Predictions of a model fitted to DFT (not calculations):

[ML-r2SCAN+rVV10] film of YZn(110) (Pm-3m) on calcium stannate (10-14) (R-3) (remark: this method failed a lab check): ideal work of separation = 2.62 J/m2
[ML-r2SCAN+rVV10] film of lead telluride (111) (Fm-3m) on CaPtO3(010) (Cmcm) (remark: this method failed a lab check): ideal work of separation = 1.44 J/m2
[ML-r2SCAN+rVV10] film of sodium chloride (100) (Fm-3m) on iron(110) (Im-3m) (remark: this method failed a lab check): ideal work of separation = 0.61 J/m2
[ML-r2SCAN+rVV10] film of platinum digermanide (101) (Pnnm) on scandium trialuminide (100) (Pm-3m) (remark: this method failed a lab check): ideal work of separation = 2.55 J/m2
[ML-r2SCAN+rVV10] film of magnesium iodide (01-11) (P-3m1) on barium oxide (100) (Fm-3m) (remark: this method failed a lab check): ideal work of separation = 0.39 J/m2
[ML-r2SCAN+rVV10] film of Pm(0001) (P6_3/mmc) on barium aluminate (0001) (P6_322) (remark: this method failed a lab check): ideal work of separation = 2.02 J/m2
[ML-r2SCAN+rVV10] film of trinickel diselenide (01-12) (R32) on yttrium disilicide (001) (I4_1/amd) (remark: this method failed a lab check): ideal work of separation = 1.88 J/m2
[ML-r2SCAN+rVV10] P42/mnm MoO2(100) on P6/mmm SrPd5(10-10) (remark: this method failed a lab check): ideal work of separation = 1.64 J/m2
[ML-r2SCAN+rVV10] film of Cu3VS4(110) (P-43m) on gallium arsenide (110) (F-43m) (remark: this method failed a lab check): ideal work of separation = 0.79 J/m2
[ML-r2SCAN+rVV10] film of MnIr(101) (P4/mmm) on lanthanum oxide (0001) (P-3m1) (remark: this method failed a lab check): ideal work of separation = 1.53 J/m2
[ML-r2SCAN+rVV10] film of beryllium carbide (111) (Fm-3m) on beryllium oxide (10-10) (P6_3mc) (remark: this method failed a lab check): ideal work of separation = 0.74 J/m2
[ML-r2SCAN+rVV10] film of palladium(110) (Fm-3m) on gold(III) oxide (010) (Fdd2), coincidence cell 2 (remark: this method failed a lab check): ideal work of separation = 2.66 J/m2
[ML-r2SCAN+rVV10] film of TiGa3(101) (I4/mmm) on bismuth vanadate (110) (C2/c), coincidence cell 2 (remark: this method failed a lab check): ideal work of separation = 1.51 J/m2
[ML-r2SCAN+rVV10] film of strontium orthovanadate (0001) (R-3m) on xenon(100) (Fm-3m) (remark: this method failed a lab check): ideal work of separation = 0.21 J/m2
[ML-r2SCAN+rVV10] P4/mmm MnPt(001) on I41/amd YSi2(001) (remark: this method failed a lab check): ideal work of separation = 4.25 J/m2
[ML-r2SCAN+rVV10] P-3m1 CaMg2N2(0001) on Im-3m W(111) (remark: this method failed a lab check): ideal work of separation = 2.64 J/m2
[ML-r2SCAN+rVV10] film of lead(111) (Fm-3m) on ZrIr3(111) (Pm-3m) (remark: this method failed a lab check): ideal work of separation = 2.51 J/m2
[ML-r2SCAN+rVV10] film of molybdenum diselenide (0001) (P6_3/mmc) on Nb3B2(100) (P4/mbm) (remark: this method failed a lab check): ideal work of separation = 1.47 J/m2
[ML-r2SCAN+rVV10] film of barium telluride (100) (Fm-3m) on zinc hexafluorostannate (01-12) (R-3) (remark: this method failed a lab check): ideal work of separation = 0.54 J/m2
[ML-r2SCAN+rVV10] R-3m Bi(0001) on Fm-3m Cu(100), fit 3 (remark: this method failed a lab check): ideal work of separation = 1.32 J/m2
[ML-r2SCAN+rVV10] film of barium titanate (11-20) (R3m) on zirconia(110) (Pca2_1) (remark: this method failed a lab check): ideal work of separation = 2.02 J/m2
[ML-r2SCAN+rVV10] film of lead sulfide (100) (Fm-3m) on boron phosphate (100) (I-4) (remark: this method failed a lab check): ideal work of separation = 0.19 J/m2
[ML-r2SCAN+rVV10] film of strontium tungstate (112) (I4_1/a) on hafnium disulfide (0001) (P-3m1) (remark: this method failed a lab check): ideal work of separation = 0.32 J/m2
[ML-r2SCAN+rVV10] film of CsCuO(100) (Cmcm) on scandium oxysulfide (0001) (P6_3/mmc) (remark: this method failed a lab check): ideal work of separation = 0.55 J/m2